Neural-network predictions for known or invented materials (not calculations):

Compound, Symmetry, Case, Method, Remark, Result
amorphous La62Hf38 oxide, -, -, ML-r²SCAN, a learned potential made the glass, static dielectric constant 23.4
Lu6SSe16Si3Y2, #2, "neutral Si monovacancy (V_Si), Si-rich", ML-r²SCAN, -, formation energy 1.57 eV
Sb(0001) on Al2O3(01−12) (corundum structure), -, -, ML-r2SCAN+rVV10, this method failed a lab check, work of separation 0.38 J/m²
AgBi2Y, #122, (1 0 3) facet, ML-r2SCAN+rVV10, -, surface energy 0.76 J/m2
double perovskite calcium magnesium tungstate, -, "Er-on-Mg substitution (Er_Mg), in the growth that favours it most", ML-r2SCAN with HSE06 band edges, further charges may be stable, formation energy with Fermi level in mid gap -0.75 eV
LuNaO2, #12, (1 0 -1) facet, ML-r2SCAN+U, -, ionization energy 4.79 eV
Ba4Ca2Cl2HN3, #4, -, ML-r2SCAN+rVV10, without LO-TO splitting, highest zone-center phonon frequency 733 cm-1
NbTe3, #63, (0 1 0) facet, ML-r2SCAN+rVV10, -, work function 4.94 eV
Al3La6LiSe14, #143, Li monovacancy (V_Li), ML-DD-RSH-CAM, further charges may be stable, transition level above valence band (0/-1) 0.35 eV
YCu2/F-terminated diamond (100), -, -, ML-r2SCAN with HSE06 band edges, this method failed a lab check, electron barrier 0.37 eV
Al7B7Hf7O37Si, #129, -, ML-HSE, -, estimated band gap 6.31 eV
CuAl2/Ge (111), -, -, ML-r2SCAN with HSE06 band edges, this method failed a lab check, electron barrier 0.63 eV